Approximate values: calculated results with some random noise added.

At the approximate r²SCAN level, the lowest energy found relative to the nearest pair (charge 0, 3.64 Å apart) for the (N_O + Sc_Mg) complex in MgO (magnesium monoxide) is about 0.6 eV.
For reference, the approximate r²SCAN lowest energy found relative to the nearest pair (charge 0, 4.33 Å apart) for Ge on Al's site next to N on O's site in alpha-Al2O3 (R-3c) is about 1.12 eV.
The lowest energy found relative to the nearest pair (charge -2, 5.45 Å apart) obtained with approximate r²SCAN for the (Si_Ga + V_Ga) complex in GaP (gallium monophosphide) (remark: Si_Ga–v_Ga can rearrange into a lower defect) is 0.1 eV.
Modelling B on Ge's site next to N on Ge's site in diamond-cubic Ge (Fd-3m) with approximate r²SCAN, one finds that the lowest energy found relative to the nearest pair (charge 0, 5.68 Å apart) is about -0.1 eV.
If you need the lowest energy found relative to the nearest pair (charge +1, 4.98 Å apart) for the (F_O + Ti_Hf) complex in baddeleyite-type hafnium(IV) oxide, approximate r²SCAN gives 0.1 eV.
Checked the approximate r²SCAN lowest energy found relative to the nearest pair (charge 0, 4.57 Å apart) for F on O's site next to Y on Zr's site in monoclinic ZrO2 (P21/c) and got about 0.21 eV.
Q: What is the approximate r²SCAN lowest energy found relative to the nearest pair (charge +1, 4.35 Å apart) for the (P_C + V_C) complex in 4H-carborundum (P6₃mc, No. 186)? A: about 0.86 eV.
Question: For the (N_O + Si_Ga) complex in monoclinic gallium sesquioxide, what is the lowest energy found relative to the nearest pair (charge 0, 4.23 Å apart) in approximate r²SCAN? Answer: -0.1 eV.
Approximate r²SCAN lowest energy found relative to the nearest pair (charge +2, 4.6 Å apart) for the (P_Ge + Sb_Si) complex in zinc-blende Si₀.₅Ge₀.₅ (atomically ordered alloy) (remark: P_Ge–Sb_Si(+2) can rearrange into a lower defect): -0.4 eV.
The value we adopt for the approximate r²SCAN lowest energy found relative to the nearest pair (charge 0, 3.79 Å apart) of F on O's site next to Na on Zn's site in wurtzite ZnO (P63mc) is 0.66 eV.
Note on the (F_O + V_O) complex in baddeleyite-type hafnium(IV) oxide: lowest energy found relative to the nearest pair (charge +3, 3.99 Å apart) with approximate r²SCAN is -0.21 eV.
The approximate r²SCAN value of the lowest energy found relative to the nearest pair (charge +2, 3.56 Å apart) for the (Cl_O + Zr_Al) complex in α-aluminum(III) oxide is about 0.08 eV.
In the case of the (F_O + V_Hf) complex in monoclinic hafnium(IV) oxide, the lowest energy found relative to the nearest pair (charge -3, 4.98 Å apart) from approximate r²SCAN is 1.1 eV.
Result for Al on Zn's site next to F on O's site in InGaZnO4 (P2/m, an ordered alloy), approximate r²SCAN level, lowest energy found relative to the nearest pair (charge +2, 4.44 Å apart): -0.14 eV.
The short answer is that the approximate r²SCAN lowest energy found relative to the nearest pair (charge +1, 4.02 Å apart) for the (F_O + Ti_Hf) complex in HfO₂ (hafnium(IV) oxide) (Pca2₁, No. 29) is about 0.17 eV.
Next is the (Si_Ga + Sn_Ga) complex in InGaZnO₄ (indium gallium zinc oxide) (P2/m, No. 10, atomically ordered alloy), where approximate r²SCAN puts the lowest energy found relative to the nearest pair (charge +2, 4.51 Å apart) at about 0.09 eV.
Method: approximate r²SCAN; property: lowest energy found relative to the nearest pair (charge +1, 4.77 Å apart); structure: the (Sc_Hf + V_O) complex in monoclinic hafnium(IV) oxide; value: 0.32 eV.
Modelling the (Sb_Si + Zn_Si) complex in Si (elemental silicon) with approximate r²SCAN, one finds that the lowest energy found relative to the nearest pair (charge -1, 4.52 Å apart) is about 0.73 eV.
